ML-HSE06 gives intermetallic TaNb₂Ga (space group P4₂/mmc, No. 131) an estimated energy band gap of 0.0 eV.

ML-r2SCAN gives an isolated Al impurity in bcc Ta a ΔH_sol (elemental solute reference) of -0.4 eV.

ML-r2SCAN+U predicts that Cs₂MgCuMoCl₁₀ (space group P1̄, No. 2) has a hole effective mass of 7 mₑ.

ML-r2SCAN predicts that CaHf₂P₃ (calcium hafnium phosphide) (space group P3̄m1, No. 164) has a Drude plasma frequency of 3.9 eV.

ML-r2SCAN+rVV10 gives Mo₂B(211)/cubic GeTe(100) (remark: this method failed a lab check) an interface separation energy of 2.4 J m⁻².

ML-r2SCAN+rVV10 predicts that Cu₂GeSe₃(010)/SrSn(010) (remark: this method failed a lab check) has an interface separation energy of 1.2 J m⁻².

ML-r2SCAN with HSE06 band edges predicts that an oxygen vacancy defect in LiBa₂AlO₄ (lithium barium aluminum oxide) (space group P2₁/m, No. 11) (in the growth environment that most promotes this defect) (remark: further charges may be stable) has a formation energy (EF = Eg/2) of -0.1 eV.

ML-r2SCAN+rVV10 predicts that a Ba(110) coating on TiSi-terminated Ti₅Si₃(101̄1) (Mn5Si3 type) (remark: this method failed a lab check) has a work of interfacial separation per unit area of 1.7 J m⁻².

ML-r2SCAN predicts that Na₅Ca₂SiAgO₈ (space group Pbam, No. 55) has an elastic shear modulus of 43 GPa.

ML-r2SCAN predicts that a-Fe₅₅W₄₁B₄ (remark: a learned potential made the glass) has a density ρ of 13.3 g cm⁻³.

ML-r2SCAN+rVV10 predicts that C₂₄H₂₀Br₂N₄ (space group P1̄, No. 2) has an electron effective mass m* of 5 mₑ.

ML-HSE06 predicts that Ba₃ScAl₂O₈ (barium scandium aluminum oxide) (space group C2/m, No. 12) has an estimated energy band gap of 2.1 eV.

ML-r2SCAN predicts that the (001) surface plane of Ca₂Fe₂C₃ (calcium iron carbide) (space group C2/m, No. 12) has a workfunction of 2.3 eV.

ML-PBEsol+SOC predicts that LaPtSb (lanthanum platinum antimonide) (space group Cm, No. 8) has a room-temperature resistivity of 84 μΩ·cm.

ML-r2SCAN gives the (0001) surface plane of Al₅S₃ (aluminum sulfide) (space group P6₃/mcm, No. 193) a workfunction of 4.2 eV.

ML-r2SCAN predicts that the (0001) surface plane of Si₂S₃ (space group P3̄, No. 147) has a surface energy of 0.0 J m⁻².

ML-HSE06+SOC predicts that a ZnCdSe (50% Zn)/InAsP (75% P) heterostructure, pseudomorphic on Zn₀.₅₆₂₅Cd₀.₄₃₇₅Se(001) (remark: this method failed a lab check) has an Ev(Zn₀.₅Cd₀.₅Se) - Ev(InAs₀.₂₅P₀.₇₅) of -0.6 eV.

ML-r2SCAN gives the (100) surface plane of Be₄Al₂Ge₃SiN₁₀ (space group P2₁, No. 4) a surface energy of 2.1 J m⁻².

ML-r2SCAN+rVV10 gives RbK5Bi2 (space group P3m1) (remark: without LO-TO splitting) a highest optical phonon frequency at Γ of 127 1/cm.

ML-r2SCAN with hybrid band edges gives amorphous Hf₀.₈Zn₀.₂O₁.₈/1L MoSe₂ (remark: a learned potential made the glass; this method failed a lab check) a conduction band offset (CBO, barrier for electrons) of 1.9 eV.

ML-r2SCAN+rVV10 with HSE06 band edges predicts that Ba₂OTe(001) with a Cr₂O₃(011̄2) overlayer has an Ev(Cr₂O₃) - Ev(Ba₂OTe) of -1.4 eV.

ML-r2SCAN predicts that the (10-10) surface of TcIr3 (space group P63/mmc) has a workfunction of 5.2 eV.

ML-r2SCAN+rVV10 with HSE06 band edges gives Fm-3m HoAs(100) on Fd-3m Si(100) (remark: this method failed a lab check; 4f levels left out) an n-type barrier height of 0.5 eV.

ML-HSE06+SOC predicts that an In₀.₃₇₅Al₀.₃₁₂₅Ga₀.₃₁₂₅As/AlGaSb (37.5% Al) heterostructure, pseudomorphic on GaAs(110) (remark: this method failed a lab check) has an Ev(In₀.₃₇₅Al₀.₃₁₂₅Ga₀.₃₁₂₅As) - Ev(Al₀.₃₇₅Ga₀.₆₂₅Sb) of -1.0 eV.

ML-HSE06+SOC predicts that Cd0.8125Mg0.1875Se0.375Te0.625/Cd0.875Mg0.125Se0.25Te0.75 on In0.875Ga0.125P(001) (remark: this method failed a lab check) has an Ec(Cd₀.₈₇₅Mg₀.₁₂₅Se₀.₂₅Te₀.₇₅) - Ec(Cd₀.₈₁₂₅Mg₀.₁₈₇₅Se₀.₃₇₅Te₀.₆₂₅) of 0.0 eV.

ML-r2SCAN+rVV10 gives Ti₅Si₃(101̄0)/hexagonal CdS(112̄0) (remark: this method failed a lab check) an interface separation energy of 2.4 J m⁻².

ML-r2SCAN gives Ag with F in solid solution (650 K) a ΔG_seg at grain boundaries of -0.6 eV.

ML-r2SCAN+rVV10 predicts that OSe₆Cl₂ (space group P1̄, No. 2) has an estimated energy band gap of 1.5 eV.

ML-r2SCAN+rVV10 predicts that NiAl(110) on Si2N2O(010) (sinoite structure) (remark: this method failed a lab check) has a work of interfacial separation per unit area of 1.9 J m⁻².

ML-r2SCAN gives HfPdAs₂ (hafnium palladium arsenide) (space group P4/nmm, No. 129) an enthalpy of formation of -0.7 eV atom⁻¹.

ML-DD-RSH-CAM with spin-orbit coupling gives CaLa₂Te₄ (calcium lanthanum telluride) (space group I4̄2d, No. 122) an estimated energy band gap of 1.7 eV.

ML-r2SCAN gives 6H-SiC(0001̄) with a LaGe overlayer an interface energy of 1.7 J m⁻².